Read every value below as a machine-learned estimate of what the stated method would give, not as a calculation or measurement. Some random noise has been added.

The short answer is that the surrogate DFT-HSE06 association energy (neutral defects, energy released on pairing) for the complex formed by the vacancy and a substitutional Nb impurity in germanium is 2.4 eV.
Note on a W–W defect pair (W(Ge)–W(Ge)) in germanium: Eb (neutral pair from neutral constituents, positive means attraction) with surrogate DFT-HSE06 is about 1.05 eV.
Q: What is the surrogate DFT-HSE06 binding energy (positive if they attract) (between neutral defects) for interstitial B next to interstitial Fe in zinc-blende SiGe (F-43m, an ordered alloy)? A: 2.1 eV.
The table lists the surrogate DFT-HSE06 cumulative binding energy for the CGa2V cluster in diamond cubic Si (Fd-3m) (remark: all defects neutral) as 3.4 eV.
With exchange and correlation described by surrogate DFT-HSE06, the binding energy (positive if they attract) (between neutral defects) for a complex of an interstitial Na atom and substitutional Co in diamond-cubic Ge is 1.2 eV.
For the Al_i defect added to the vacancy-centred AsV cluster in diamond-cubic Ge (Fd-3m, #227), the attachment energy (one extra neutral interstitial joining a neutral cluster, positive if bound) expected from surrogate DFT-HSE06 is 5.5 eV.
The surrogate DFT-HSE06 number for the binding energy of the added interstitial of Cu at an interstitial site bound to a vacant site bordered by one Bi in substitutional positions in diamond-cubic Ge (Fd-3m) (remark: all defects neutral) is about 3.0 eV.
